ML estimates for possibly hypothetical materials (not simulated directly).

At the ML-r2SCAN+rVV10 level, C₂N₂S (Cm, monoclinic) shows a formation energy per atom of 0.26 eV atom⁻¹.
According to ML-r2SCAN+rVV10, LaYZr2Se6 (Cmcm) has a formation energy per atom of -1.89 eV atom⁻¹.
At the ML-r2SCAN level, CaNb₃La₂ (P4/mmm, tetragonal) shows a formation energy per atom of 0.18 eV atom⁻¹.
At the ML-HSE06 level, AcY₇O₁₂ (C2/c, monoclinic) shows a formation energy per atom of -3.68 eV atom⁻¹.